# Output of a DFT surrogate

Crystal; Space group; Functional; Wavelength (dip in reflectance) [nm]
Mg5Nd2Si; Cmcm; ML-r²SCAN; 487